Surrogate-model predictions for real and hypothetical materials (not simulated directly):

At the ML-r²SCAN level, Pd2Pt3In2 [C2/m] shows a Debye temperature θD of 219 K.
According to ML-r²SCAN, Sr4In2Pt2Pb2O15 [P21/m] (at 300 K) has an upper cut-off frequency enclosing 90% of the integrated spectral thermal conductivity κ(ω) of 143 1/cm.
At the ML-r2SCAN0 level, CuZr2O5 [Cmmm] shows a predicted min. direct gap of 3.9 eV.
At the ML-r²SCAN level, BaMg19Sc3 [C2/m] shows a sound velocity vT (shear mode) of 3.4 km s⁻¹.
According to ML-r²SCAN, Sc3Ag4Sn4 [Immm] has a product of resistivity and electron mean free path along the most favourable axis of 23 ×10⁻¹⁶ Ω m².
At the ML-r²SCAN level, Ti10NiGaSb4 [I422] shows an ε2 at 633 nm of 15.
According to ML-r²SCAN, Li2ReSiO4 [Pmn2_1] (at 300 K) has an upper cut-off frequency enclosing 50% of the integrated spectral thermal conductivity κ(ω) of 63 1/cm.
At the ML-r²SCAN level, Sc4NiRu2Sn [R-3m] shows a L* of 69.
At the ML-r²SCAN level, Cu2GeO5 [R-3m] shows a predicted min. direct gap of 0.8 eV.
At the ML-r2SCAN with HSE06 band edges level, a Ge-on-Sn antisite in SnGeS4 [I-42m] (in the growth that favours it most) (remark: further charges may be stable) shows an E_form at the VBM (q = +1) of -0.1 eV.
At the ML-r2SCAN+rVV10 level, a neutral vacant Tl site in CsTlBr4 [I4mm] shows a change in total cell magnetization due to one vacancy of 0.51 μ_B.
At the ML-r2SCAN+U+rVV10 level, K3Ru3I8Cl4O3 [P-1] shows a mean-field ordering temperature of 47 K.